These calculated values have been blurred a little, so none is exact

Compound & Case & Functional & Remark & Binding energy (positive if they attract) (C_O(+3) + Sr_Hf(-2) → C_O–Sr_Hf(+1)) [eV] \\
\hline
monoclinic HfO2 & Sr atom occupying a Hf site beside C replacing an O atom & approximate HSE06 & the host may rearrange around C_O–Sr_Hf(+1) & 1.79 \\